Properties predicted by machine learning for known or invented materials (not simulated directly).

Q: What does ML-r2SCAN meta-GGA give for trigonal Ga8 La1 Mg8 Y3(0001) surface [P$\bar{3}$m1, no. 164]?
A: The specific surface energy is 0.86 J/m².

Q: What does ML-r2SCAN+rVV10 give for the single-layer SnSe$_2$/CoSi$_2$(111) interface?
A: The unrelaxed W$_{sep}$ is 1.18 J/m².

Task: estimate the ML-r2SCAN with HSE06 band edges result for Ga$_2$AsSb(001) with an IrSi overlayer (remark: this method failed a lab check).
Answer: electron injection barrier 0.13 eV

Q: What does ML-r2SCAN meta-GGA give for monoclinic P2 Ra1 Si1 [C2/c, no. 15]?
A: The valence-band hole effective mass is 1.49 m₀.

Task: estimate the ML-r2SCAN0 result for tetragonal Cd1 F2 [P4$_2$/mnm, no. 136].
Answer: static dielectric constant ε$_0$ 6.35

Task: estimate the ML-r2SCAN+rVV10 result for Sr3TeSe3 [P21/m].
Answer: shear modulus 20.8 GPa

Task: estimate the ML-r2SCAN+rVV10 with HSE06 band edges result for tetragonal InGaP$_2$(100) [zincblende (110)]/cubic LaAlO$_3$(110).
Answer: valence-band offset (InGaP$_2$ minus LaAlO$_3$) 3.21 eV

Task: estimate the ML-r2SCAN+rVV10 result for rhombohedral Ca3 Ge4 S7 [R3, no. 146].
Answer: electron effective mass m* 0.63 m₀

Task: estimate the ML-HSE06 hybrid DFT result for Y4SnGe2O12 [Cm].
Answer: predicted VBM–CBM gap 4.87 eV

Q: What does ML-HSE06 hybrid DFT give for cubic Ca1 Cs6 Mg1 Sc2 Se8 [P$\bar{4}$3m, no. 215]?
A: The electronic contribution to the dielectric constant is 3.60.

Q: What does ML-r2SCAN+rVV10 with HSE06 band edges give for monolayer BiOCl on Tl(10-10) (remark: this method failed a lab check)?
A: The electron injection barrier is -0.38 eV.

Task: estimate the ML-r2SCAN meta-GGA result for orthorhombic F5 Ga1 Tl2(001) surface [Cmcm, no. 63] (from the bulk band edges).
Answer: E$_{vac}$ − E$_{VBM}$ 6.58 eV